- Nb12ZnSn3 (No. 47), Zn/Sn site exchange, charge: 0: ML-DFT-r2SCAN formation energy of a close antisite pair 0.13 eV
- La14YIn (P4/mmm), In and Y on each other's sites, charge: 0: ML-DFT-r2SCAN formation energy of a close antisite pair 0.22 eV
- Co4Ir11 (No. 2), Ir/Co site exchange, charge: 0: ML-DFT-r2SCAN formation energy of a close antisite pair -0.04 eV
- Pr2NiSb2 (No. 122), Pr/Ni site exchange, charge: 0: ML-r2SCAN+rVV10 formation energy of a close antisite pair 5.04 eV
- Fe11Al5 (Pm-3m), Fe and Al on each other's sites, charge: 0: ML-DFT-r2SCAN formation energy of a close antisite pair -0.04 eV
- Ag4PdAu3 (No. 62), Ag/Pd site exchange, charge: 0: ML-DFT-r2SCAN formation energy of a close antisite pair 0.01 eV
- antiperovskite Fe3ZnC, Fe/Zn site exchange, charge: 0: ML-DFT-r2SCAN formation energy of a close antisite pair 1.55 eV
- Ca2PdGa (R3m), Ga and Pd on each other's sites, charge: 0: ML-r2SCAN+rVV10 formation energy of a close antisite pair 0.34 eV
- Mg2PtSi2 (No. 127), Mg/Pt site exchange, charge: 0: ML-DFT-r2SCAN formation energy of a close antisite pair 1.96 eV
- MgGe2S2 (P-3m1), Mg and S on each other's sites, charge: 0: ML-r2SCAN+rVV10 formation energy of a close antisite pair 5.51 eV
- BaMo2O4 (No. 57), Mo/Ba site exchange, charge: 0: ML-DFT-r2SCAN formation energy of a close antisite pair 5.40 eV
- Mo3RhB3 (No. 63), Mo/Rh site exchange, charge: 0: ML-DFT-r2SCAN formation energy of a close antisite pair 1.48 eV
- Pd4CuGa (No. 65), Pd/Cu site exchange, charge: 0: ML-DFT-r2SCAN formation energy of a close antisite pair 0.51 eV
- CdIn4Sb4Se (R3m), Cd and In on each other's sites, charge: 0: ML-r2SCAN+rVV10 formation energy of a close antisite pair 0.15 eV
- CdGa10O16 (No. 160), Cd/Ga site exchange, charge: 0: ML-DFT-r2SCAN formation energy of a close antisite pair 0.63 eV
- IrPt6Cu (No. 139), Pt/Cu site exchange, charge: 0: ML-DFT-r2SCAN formation energy of a close antisite pair 0.08 eV